tetragonal rubidium gallium selenide Rb3GaSe2 in I41/a by ML-r2SCAN+rVV10 → m_e* 0.9 m_e